1L-SnO/TiTe₂ / ML-r²SCAN+rVV10 / ideal work of separation (unrelaxed): 0.22 J m⁻²